rhombohedral strontium nitride bromide (10$\bar{1}$4) on tetragonal BST50(110) [perovskite (100)] was studied in ML-r2SCAN+rVV10 with HSE06 band edges, where its barrier height for holes going from Sr$_2$NBr to BaSrTi$_2$O$_6$ equals 1.62 eV.